Machine-learning estimates, not calculations

α-Al2O3, Ta_Al-V_Al pair by ML-predicted HSE06 → binding energy (positive if they attract) (Ta_Al(+2) + v_Al(-3) → Ta_Al–v_Al(-1)) 3.15 eV